Estimates from a network trained on simulations for known or invented materials.

ML-DFT (r2SCAN) run on HfO2 covered by Sn3Al (remark: a learned potential made the glass; this method failed a lab check) finished: metal gate effective work function = 3.80 eV
ML-DFT (r2SCAN) run on cubic ScTiZnGa(100) (space group F-43m) finished: γ_surf = 1.70 J/m^2
ML-DFT (r2SCAN) run on trigonal CoGeIrO6 (space group P-31c) finished: ion-clamped dielectric constant = 12.4
ML-r2SCAN+rVV10 run on amorphous 87.6SiO2–6.7P2O5–5.6Lu2O3 (mol%) (remark: a learned potential made the glass) finished: formation energy = -2.95 eV per atom
ML-DFT (r2SCAN) run on monoclinic SnNS (space group P2_1), for T = 300 K finished: lattice contribution to thermal conductivity in the isotopically pure limit = 2.17 W/m·K
ML-DFT (r2SCAN) run on tetragonal Nb2RuIr(201) (space group P4/mmm) finished: γ_surf = 2.48 J/m^2
ML-r2SCAN+rVV10 run on amorphous 92.5HfO2–5.4Al2O3–2.2B2O3 (mol%) (remark: a learned potential made the glass) finished: formation energy = -3.65 eV per atom
ML-r2SCANh run on BaAl2O4 (space group P63/mcm) finished: ion-clamped dielectric constant = 2.77